# Machine-learning estimates for materials that may not exist

formula & space group & system & functional & result \\
\hline
W(110)–Mg-terminated MgB2(0001) (aluminium diboride type) interface & - & - & ML-r2SCAN+rVV10 & interfacial spacing d 2.45 angstrom \\
Al2O14P4Zn & P-1 & T/K = 300 & ML-r2SCAN meta-GGA & lattice thermal conductivity 4.1 W/(m K) \\